formula, symmetry, system, method, remark, result
amorphous Si51B28Mg11Li10 oxide, -, -, ML-r2SCAN+rVV10, a learned potential made the glass, ΔE_f -2.82 eV atom⁻¹
LuCe3Cu4W8O32, P-1, (013) face, ML-DFT (r2SCAN), -, E_vac − E_VBM 4.68 eV
Ba2CaAc3Re3O18, R3m, -, ML-DFT (r2SCAN), -, effective mass (holes) 5.8 mₑ
Sc4ZrAu5, P4/mmm, "neutral zirconium vacancy (VZr), Zr-rich chemical potentials", ML-DFT (r2SCAN), -, formation energy E_f 1.32 eV
MgNbO3, P-1, (001) surface, ML-DFT (r2SCAN), -, E_vac − E_VBM 3.48 eV
KLiThPaSiS7, Pc, -, ML-DFT (r2SCAN), without LO-TO splitting, ω_max(Γ) 528 1/cm
crystalline MoWC2 on amorphous HfO2, -, -, ML-DFT (r2SCAN), a learned potential made the glass; this method failed a lab check, effective work function 4.30 eV
AgMgYSe3, Cm, "silver vacancy diffusion, ion charge: 1, path: the easiest", ML-r2SCAN+rVV10 on a learned potential's paths, -, migration barrier 0.57 eV